{"formula": "K3Mg2VSb12Te24", "sg": "R-3m", "xc": "ML-r²SCAN+rVV10 shifted to the HSE06 gap", "Δn (long-wavelength limit)": 0.50}
{"formula": "K2NaGaO3", "sg": "Cmme", "xc": "ML-r²SCAN shifted to the HSE06 gap", "Δn (long-wavelength limit)": 0.0204}
{"formula": "SnB4AsSeO9", "sg": "P-1", "xc": "ML-r²SCAN shifted to the HSE06 gap", "Δn (long-wavelength limit)": 0.173}
{"formula": "YAg2BiS4", "sg": "P2/m", "xc": "ML-r²SCAN shifted to the HSE06 gap", "Δn (long-wavelength limit)": 0.188}
{"formula": "Ra2FeMoO6", "sg": "I4/mmm", "xc": "ML-r²SCAN+U shifted to the HSE06 gap", "Δn (long-wavelength limit)": 0.089}
{"formula": "BaAl2PtSe6", "sg": "P2_1/c", "xc": "ML-r²SCAN+rVV10 shifted to the HSE06 gap", "Δn (long-wavelength limit)": 0.201}
{"formula": "bismuth bromide", "sg": "C2/m", "xc": "ML-r²SCAN shifted to the HSE06 gap + SOC", "Δn (long-wavelength limit)": 0.080}
{"formula": "K3Lu3PaS8", "sg": "R-3m", "xc": "ML-r²SCAN+rVV10 shifted to the HSE06 gap", "Δn (long-wavelength limit)": 0.144}
{"formula": "CaMn(CrO4)2", "sg": "C2/m", "xc": "ML-r²SCAN+U shifted to the HSE06 gap", "Δn (long-wavelength limit)": 0.124}
{"formula": "CaSnI4", "sg": "C2/m", "xc": "ML-r²SCAN+rVV10 shifted to the HSE06 gap", "Δn (long-wavelength limit)": 0.084}
{"formula": "Ba2YAlS5", "sg": "P-1", "xc": "ML-r²SCAN+rVV10 shifted to the HSE06 gap", "Δn (long-wavelength limit)": 0.035}
{"formula": "BiCrO4F", "sg": "C2/m", "xc": "ML-r²SCAN shifted to the HSE06 gap + SOC", "Δn (long-wavelength limit)": 0.091}
{"formula": "Mn2Al2W3Se5S5", "sg": "C2", "xc": "ML-r²SCAN shifted to the HSE06 gap", "Δn (long-wavelength limit)": 0.121}
{"formula": "CsCaKF6", "sg": "P312", "xc": "ML-r²SCAN shifted to the HSE06 gap", "Δn (long-wavelength limit)": 0.165}
{"formula": "Li3Ac2BiSe6", "sg": "C2/m", "xc": "ML-r²SCAN shifted to the HSE06 gap + SOC", "Δn (long-wavelength limit)": 0.114}
{"formula": "SiAs4S8", "sg": "I-4", "xc": "ML-r²SCAN shifted to the HSE06 gap + SOC", "Δn (long-wavelength limit)": 0.128}
{"formula": "lithium chromate", "sg": "Pnma", "xc": "ML-r²SCAN shifted to the HSE06 gap", "Δn (long-wavelength limit)": 0.030}
{"formula": "Rb2RuBr2F4", "sg": "C2/m", "xc": "ML-r²SCAN+rVV10 shifted to the HSE06 gap", "Δn (long-wavelength limit)": 0.197}
{"formula": "Pb22H36Br4O8", "sg": "P-1", "xc": "ML-r²SCAN+rVV10 shifted to the HSE06 gap", "Δn (long-wavelength limit)": 0.103}
{"formula": "Cs2K4CdP2Te", "sg": "R-3m", "xc": "ML-r²SCAN+rVV10 shifted to the HSE06 gap", "Δn (long-wavelength limit)": 0.30}
{"formula": "ordered Ba0.5Ca1.5LiAg3Te4", "sg": "P-1", "xc": "ML-r²SCAN+rVV10 shifted to the HSE06 gap", "Δn (long-wavelength limit)": 0.063}
{"formula": "H4C6N3F", "sg": "Cm", "xc": "ML-r²SCAN+rVV10 shifted to the HSE06 gap", "Δn (long-wavelength limit)": 0.46}
{"formula": "Tl3NbSe3Te", "sg": "R3m", "xc": "ML-r²SCAN shifted to the HSE06 gap + SOC", "Δn (long-wavelength limit)": 0.028}
{"formula": "Rb3Tl8GaBr12", "sg": "I4_1/amd", "xc": "ML-r²SCAN+rVV10 shifted to the HSE06 gap", "Δn (long-wavelength limit)": 0.0085}
{"formula": "Ni(SbF6)2", "sg": "P-1", "xc": "ML-r²SCAN+U+rVV10 shifted to the HSE06 gap", "Δn (long-wavelength limit)": 0.0088}
{"formula": "Ca3InAs3", "sg": "Cmce", "xc": "ML-r²SCAN+rVV10 shifted to the HSE06 gap", "Δn (long-wavelength limit)": 0.103}
{"formula": "lithium indium tungstate", "sg": "C2/c", "xc": "ML-r²SCAN shifted to the HSE06 gap", "Δn (long-wavelength limit)": 0.104}
{"formula": "NaLiAlF5", "sg": "C2/c", "xc": "ML-r²SCAN shifted to the HSE06 gap", "Δn (long-wavelength limit)": 0.0043}
{"formula": "Os6H12CdO14P2", "sg": "P-1", "xc": "ML-r²SCAN+rVV10 shifted to the HSE06 gap", "Δn (long-wavelength limit)": 0.206}
{"formula": "SrSb2SiSe4", "sg": "I222", "xc": "ML-r²SCAN shifted to the HSE06 gap", "Δn (long-wavelength limit)": 0.61}
{"formula": "KLi2AcBi2", "sg": "P-3m1", "xc": "ML-r²SCAN shifted to the HSE06 gap + SOC", "Δn (long-wavelength limit)": 0.169}
{"formula": "CsNbAs2O8", "sg": "P2_1/m", "xc": "ML-r²SCAN shifted to the HSE06 gap", "Δn (long-wavelength limit)": 0.048}